ML-r²SCAN+U gives Cu2EuBaP2F2 (P4mm) a paramagnetic Curie–Weiss temperature of -4 K.
ML-r²SCAN predicts that Pt10SnGaZn3V (C2/c) has a predicted fundamental gap including spin–orbit effects of 0.0 eV.